# Properties predicted by machine learning for possibly hypothetical materials

[ML-r²SCAN] In2 Ta1 Ti3(1 1 0) slab (P4/mmm): adsorption energy of OH calculated with the r²SCAN functional = -2.39 eV
[ML-r2SCAN, from the Fermi surface] Al4 Cs1 Ir4 Nd1 (P4/mmm): average plasma frequency = 3.24 eV
[ML-r²SCAN] a-SiO2/a-HfO2 (oxide layer: 50% V + 50% In) (remark: a learned potential made the glass; this method failed a lab check; the HfO2 is largely crystalline): threshold voltage shift = -0.146 V
[ML-r²SCAN] Zr5Si3 on diamond(001): specific interfacial energy = 3.67 J m⁻²
[ML-HSE] Al2 Hf1 O5 (Cmcm): ion-clamped dielectric constant = 3.24
[ML-r²SCAN] amorphous As11Ga21Se68 (remark: a learned potential made the glass): DC dielectric constant = 11.8
[ML-r²SCAN] In1 P1 Te2 Zn2 (R3m): r2SCAN electronic dielectric constant = 8.7
[ML-r2SCAN and r2SCAN+rVV10] Li3NbO4·8H2O (P1): ion-clamped dielectric constant = 2.43
[ML-r²SCAN] Ca3 Zn4 (Immm): G-modulus = 15.8 GPa
[ML-r²SCAN] As6 B9 Bi2 Cr3 Ge20 (P-6m2): compression modulus = 91 GPa
[ML-r²SCAN] Fe3Al gate electrode on amorphous SiO2 (remark: a learned potential made the glass; this method failed a lab check): effective work function = 4.10 eV
[ML-r2SCAN+U] I5 Rb2 U1 (Pnma): predicted VBM–CBM gap = 2.16 eV